Estimated by a model fitted to DFT

We ran ML-predicted r2SCAN+rVV10 on Cmcm NbB(111) on Pnma GeS(100) (remark: this method failed a lab check: work of separation) and found that its work of separation is 1.9 J m⁻².

When orthorhombic AuSn4(010) on hexagonal PdTe(10-11) is calculated with ML-predicted r2SCAN+rVV10, the work of separation is 1.2 J m⁻².

We ran ML-predicted r2SCAN+rVV10 on hexagonal TaB2(0001) on trigonal SrMg2Bi2(0001) (remark: this method failed a lab check: work of separation) and found that its work of separation is 2.1 J m⁻².

We ran ML-predicted r2SCAN+rVV10 on fcc Au(110) on tetragonal NbAs(001) and found that its work of separation is 3.4 J m⁻².

We ran ML-predicted r2SCAN+rVV10 on rhombohedral Ni3C(01-12) on rhombohedral Bi2GeTe4(0001) (remark: this method failed a lab check: work of separation) and found that its work of separation is 1.7 J m⁻².

When tetragonal YSi2(101) on rhombohedral Ni3C(11-23) is calculated with ML-predicted r2SCAN+rVV10, the work of separation is 3.3 J m⁻².

When cubic NiAl(110) on rhombohedral NaYS2(0001) is calculated with ML-predicted r2SCAN+rVV10 (remark: this method failed a lab check: work of separation), the work of separation is 0.5 J m⁻².

We ran ML-predicted r2SCAN+rVV10 on tetragonal PdHg(110) on orthorhombic K2S3(010) (remark: this method failed a lab check: work of separation) and found that its work of separation is 0.7 J m⁻².

When trigonal AgScSe2(0001) on orthorhombic BaPdS2(010) is calculated with ML-predicted r2SCAN+rVV10, the work of separation is 1.3 J m⁻².

We ran ML-predicted r2SCAN+rVV10 on SiO2(101) (I-42d) on orthorhombic P(010) and found that its work of separation is 0.9 J m⁻².

When Fm-3m HfO2(111) on R-3m GeSb2Te4(0001) is calculated with ML-predicted r2SCAN+rVV10, the work of separation is 0.3 J m⁻².

When fcc Pd(110) on orthorhombic Pd3B(010) is calculated with ML-predicted r2SCAN+rVV10, the work of separation is 3.3 J m⁻².

When fcc Ag(110) on hexagonal Ni3N(0001) is calculated with ML-predicted r2SCAN+rVV10, the work of separation is 2.7 J m⁻².

When hexagonal ScB2(10-11) on orthorhombic Ba2ZnAs2(010) is calculated with ML-predicted r2SCAN+rVV10 (remark: this method failed a lab check: work of separation), the work of separation is 0.9 J m⁻².

When R-3m RbLuO2(0001) on P4/nmm SnO(001) is calculated with ML-predicted r2SCAN+rVV10, the work of separation is 0.2 J m⁻².

When tetragonal TaP(103) on cubic HfRu(110) is calculated with ML-predicted r2SCAN+rVV10, the work of separation is 3.7 J m⁻².

We ran ML-predicted r2SCAN+rVV10 on tetragonal TaTe4(100) on trigonal La2O3(0001) (remark: this method failed a lab check: work of separation) and found that its work of separation is 0.5 J m⁻².

We ran ML-predicted r2SCAN+rVV10 on hexagonal Mg(10-11) on hexagonal Hf(10-11) and found that its work of separation is 2.8 J m⁻².

We ran ML-predicted r2SCAN+rVV10 on P63/mmc Ru(10-11) on Im-3m V(110) and found that its work of separation is 6.1 J m⁻².

We ran ML-predicted r2SCAN+rVV10 on RuAl(110) deposited on TiSi(001) (remark: this method has passed no lab check, and failed one on pairs that react) and found that its work of separation is 3.8 J m⁻².

When P6/mmm LaZn5(11-21) on P21/c ZrO2(11-1) is calculated with ML-predicted r2SCAN+rVV10 (remark: this method failed a lab check: work of separation), the work of separation is 1.2 J m⁻².

When Y(0001) deposited on TiSi-ended Ti5Si3(10−11) is calculated with ML-predicted r2SCAN+rVV10 (remark: this method has passed no lab check, and failed one on pairs that react), the work of separation is 2.9 J m⁻².

We ran ML-predicted r2SCAN+rVV10 on rock-salt NdS(100) on tetragonal Zr2Si(001) and found that its work of separation is 1.9 J m⁻².

When P42/nmc Nb4O5(101) on P63/mcm Y5Ge3(10-10) is calculated with ML-predicted r2SCAN+rVV10, the work of separation is 3.3 J m⁻².